Crystal & Space group & System & Method & Remark & Result \\
\hline
amorphous Ge43As9S48 & - & - & ML-r2SCAN+D3 & a learned potential made the glass & formation energy -0.15 eV/atom \\
tetragonal Sr₂Ge₃BrClF₁₄ & I4mm & at a temperature of 300 K & ML-r2SCAN & - & isotopically pure lattice thermal conductivity 0.90 W/(m K) \\